Machine-learning estimates, not calculations

At the ML-r2SCAN+rVV10 level, rhombohedral RbTmO2 (10-14) on cubic Cu3VS4 (110) shows a work of separation W_sep of 1.01 J m-2.
According to ML-r2SCAN+rVV10, P-3m1 SrMg2N2(10-11) on F-43m BeSe(100) has a work of separation W_sep of 1.88 J m-2.